- I4/mmm In(101) on Fm-3m RbBr(100): ML-r2SCAN+rVV10 (remark: this method failed a lab check) ideal work of separation 0.25 J/m^2
- Ge4As2Te7 (0001) on a Nb2AlC (0001) substrate: ML-r2SCAN+rVV10 (remark: this method failed a lab check) ideal work of separation 2.43 J/m^2
- P42/mnm RuO2(110) on P63/mmc Li3P(10-11): ML-r2SCAN+rVV10 (remark: this method failed a lab check) ideal work of separation 2.01 J/m^2
- WS2 (0001) on a ZnSnAs2 (110) substrate, lattice match 2: ML-r2SCAN+rVV10 (remark: this method failed a lab check) ideal work of separation 0.25 J/m^2